Rough figures, taken from calculations and perturbed at random

monoclinic HfO2 in P21/c, Sn on Hf's site next to interstitial O; approximate HSE06 (remark: the host may rearrange around Sn_Hf–O_i(-4)); (4-/2-) defect level above the top of the valence band: 4.65 eV